crystal	symmetry	theory	result
Mg9TaCu3Ir7	C2/c	ML-r²SCAN	plasma energy ħω_p 3.3 eV
Ta3Mo	Pm-3n	ML-r²SCAN	plasma energy ħω_p 4.6 eV
HfPd4Au	C2/m	ML-r²SCAN	plasma energy ħω_p 4.6 eV
CuPd14Sb	Amm2	ML-r²SCAN	plasma energy ħω_p 3.4 eV
CaHfRu6B4	Pmmm	ML-r²SCAN	plasma energy ħω_p 4.1 eV
Y3ZrCu4	P4/mmm	ML-r²SCAN	plasma energy ħω_p 4.1 eV
Bi2Ru3IrGa4	P-4m2	ML-r²SCAN	plasma energy ħω_p 3.8 eV
V9GaTe2	Pnma	ML-r²SCAN	plasma energy ħω_p 1.8 eV
LuVBi2	I4/mmm	ML-r2SCAN+rVV10	plasma energy ħω_p 3.0 eV
Y3Rh2Cu	P-3m1	ML-r²SCAN	plasma energy ħω_p 4.7 eV
NaMn2Cr3Te8	C2/m	ML-r2SCAN+rVV10	plasma energy ħω_p 2.0 eV
Y2Pd8Ni	Amm2	ML-r²SCAN	plasma energy ħω_p 3.2 eV
KZr3TaC10	R-3m	ML-r²SCAN	plasma energy ħω_p 3.9 eV
Mg2Zr3Co2Bi5	P2/m	ML-r²SCAN	unscreened plasma frequency ωp from the r²SCAN functional 2.9 eV
Ti4Mn4In3Ni4Sn	F-43m	ML-r²SCAN	plasma energy ħω_p 2.4 eV
AgPtZnSn	I-4m2	ML-r²SCAN	plasma energy ħω_p 6.5 eV
BaSrCuRhO6	Fmmm	ML-r²SCAN	plasma energy ħω_p 1.5 eV
Pt2MnSn	P-6m2	ML-r²SCAN	plasma energy ħω_p 5.9 eV
Y8NiSn2	C2/m	ML-r²SCAN	plasma energy ħω_p 1.7 eV
FPt2Zn	Pmmn	ML-r²SCAN	plasma energy ħω_p 4.7 eV
LaCr2Ti3	Cmcm	ML-r²SCAN	plasma energy ħω_p 2.0 eV
GaZr4N3	P63/mmc	ML-r2SCAN+rVV10	plasma energy ħω_p 2.8 eV
Al12CoCu9Ni2As6	P-4m2	ML-r²SCAN	plasma energy ħω_p 3.7 eV
Sr2CuOsO6	I4/m	ML-r²SCAN	plasma energy ħω_p 1.6 eV
La2Al6Co3Sn4Rh2	C2/m	ML-r²SCAN	plasma energy ħω_p 2.8 eV
HfAl2	I4/mmm	ML-r²SCAN	plasma energy ħω_p 4.8 eV
Lu3ZrN4	Ima2	ML-r²SCAN	plasma energy ħω_p 4.3 eV
Sr10Zn2Ag4Pd3Pt7	Fmm2	ML-r²SCAN	plasma energy ħω_p 2.8 eV
CoCuAgPtS4	Amm2	ML-r²SCAN	plasma energy ħω_p 1.5 eV
SrCaZn2Si2	P-3m1	ML-r²SCAN	plasma energy ħω_p 1.7 eV
PdTcP6	C2/m	ML-r²SCAN	plasma energy ħω_p 1.9 eV
NiAgCo2	P4/mmm	ML-r²SCAN	plasma energy ħω_p 6.7 eV